Surrogate-model predictions

compound & method & remark & result \\
\hline
film of YRh$_2$(100) [Fd$\bar{3}$m] on MnGa(001) [P4/mmm] & surrogate r²SCAN+rVV10 & - & interface separation energy 3.81 J/m^2 \\
Pmn21 Ag3AsS4(110) on Pm-3m CsPbF3(100) & surrogate r²SCAN+rVV10 & - & interface separation energy 0.36 J/m^2 \\
film of HoTl(100) [Pm$\bar{3}$m] on AlP(110) [F$\bar{4}$3m] & surrogate r²SCAN+rVV10 & this method failed a lab check: work of separation & interface separation energy 2.07 J/m^2 \\
Mg(0001) bonded to fluorite-structured BaF$_2$(110) & surrogate r²SCAN+rVV10 & this method failed a lab check: a work of adhesion's change between two substrates & work of interfacial separation per unit area 0.35 J/m^2 \\
film of W(110) [Im$\bar{3}$m] on Pd$_3$Te$_2$(110) [Cmcm] & surrogate r²SCAN+rVV10 & - & interface separation energy 3.75 J/m^2 \\
F-43m BN(110) on P63/mmc CaIn2P2(0001) & surrogate r²SCAN+rVV10 & - & interface separation energy 1.01 J/m^2 \\
film of KAuO$_2$(010) [Pmmm] on B$_6$As(10$\bar{1}$1) [R$\bar{3}$m] & surrogate r²SCAN+rVV10 & - & interface separation energy 0.35 J/m^2 \\
film of W(110) [Pm$\bar{3}$n] on TaS$_3$(10$\bar{1}$) [P2$_1$/m] & surrogate r²SCAN+rVV10 & - & interface separation energy 2.83 J/m^2 \\
Tl(0001) bonded to Si$_3$N$_4$(0001) (β-silicon nitride type) & surrogate r²SCAN+rVV10 & this method failed its lab check & work of interfacial separation per unit area 0.75 J/m^2 \\
film of CrN(100) [Fm$\bar{3}$m] on AlAs(110) [F$\bar{4}$3m] & surrogate r²SCAN+rVV10 & - & interface separation energy 0.96 J/m^2 \\
P63/mmc Pt2B(10-10) on Pnnm FeP2(001) & surrogate r²SCAN+rVV10 & this method failed a lab check: work of separation & interface separation energy 3.1 J/m^2 \\
film of TiAlN$_2$(001) [P4/mmm] [rock salt (100)] on AgBr(110) [Fm$\bar{3}$m] & surrogate r²SCAN+rVV10 & this method failed a lab check: work of separation & interface separation energy 1.11 J/m^2 \\
film of HfMo$_2$(111) [Fd$\bar{3}$m] on ThIr$_5$(0001) [P6/mmm] & surrogate r²SCAN+rVV10 & - & interface separation energy 7.39 J/m^2 \\
CuZn(110) bonded to TiSi-terminated Mn5Si3-structured Ti$_5$Si$_3$(10$\bar{1}$1) & surrogate r²SCAN+rVV10 & this method has passed no lab check, and failed one on pairs that react & work of interfacial separation per unit area 2.9 J/m^2 \\
film of YCo$_5$(11$\bar{2}$1) [P6/mmm] on Ni$_2$In$_3$(01$\bar{1}$1) [P$\bar{3}$m1] & surrogate r²SCAN+rVV10 & - & interface separation energy 2.8 J/m^2 \\
film of NdZn(110) [Pm$\bar{3}$m] on P(010) [Cmce] & surrogate r²SCAN+rVV10 & this method failed a lab check: work of separation & interface separation energy 1.73 J/m^2 \\